Estimates, from a fitted model

For each compound: ML-estimated bulk modulus [GPa]; ML-estimated maximum zone-centre phonon frequency [wavenumbers]; ML-estimated rigidity modulus [GPa]
Ba2Br5K (I4/mcm, tetragonal) is 20.8, 150, 10.5
As5LaO14 (P1, triclinic) is 67, 1007, 33.9
NaMn2CdF7 is 71, 499, 26.8
BaCa2CoO5 is 90, 683, 44.4
Mo2O (I41/amd, tetragonal) is 268, 496, 82
Y6TeSe12 is 67, 233, 32.7
CrO8PS2 is 33.1, 1321, 25.2
Ca3F21Hf3Sc is 52, 646, 29.5
Al5Mg is 67, 326, 26.5
LaNi2Sb is 93, 209, 30.2
Ge4Ni2O is 117, 416, 46.2
Os4P5.2Sn6.8 is 136, 384, 67
HfRuSn is 162, 226, 66
Cs6CoTe4 is 13.8, 177, 6.2
As2Ni2Rb (I4/mmm, tetragonal) is 39.8, 285, 19.7
Li0.94Na0.06BH4 is 14.9, 2335, 7.7